Estimates, from a fitted model

# ML-estimated elastic constant C33 [GPa]; ML-estimated volume per atom [Å³]; ML-estimated bulk modulus [GPa]; ML-estimated linear coefficient of thermal expansion [10⁻⁶/K]; ML-estimated thermal conductivity k [W/(m K)]
Mg0.9Mn0.1O2H2: 54 8.17 43.6 16 7.8
CaMgZr2O6: 290 11.90 155 9 3.7
Rb5PGa2: 25 40.6 14.2 36 0.63
R3m AgSe: 58 23.0 42.2 18 2.2
SrH2Se2: 28 22.4 20.1 19 2.8
Fe0.1Os0.9: 706 13.81 387 6.0 64
Ir2HoB2C: 370 12.37 240 6.1 21
LuNi2N2C: 330 10.70 191 9 14
Pt2Re3: 652 14.73 340 6.2 38
Tm2Al4Ge2Ru: 170 18.55 99 12 17
CrCO3: 160 9.39 125 10 10
InSr2ClN2: 110 20.0 68 13 2.7
GaSbS4: 41 25.2 20.9 12 2.1
SrH2O2: 36 11.96 31.8 14 8
RbCo0.01Ni0.99Cl3: 55 24.7 22.6 29 1.1
I4/mcm Mo5As3: 340 15.62 201 9 11
Ni3Sr2O5: 200 12.49 114 13 6.2
TlGaC4N4: 28 20.5 13.5 16 2.2
Cs2TeF6: 27 20.7 15.7 35 0.68
Cu2Ba5BrF13: 69 17.13 51 18 1.3
SiHg2O4: 130 13.71 87 11 2.4
Bi2Ga3F15: 77 13.58 24.3 22 1.7
LaZrPO6: 200 13.27 124 6.1 3.6
IrGe2: 240 16.71 166 10 18
Ga2Ti: 200 15.83 108 14 27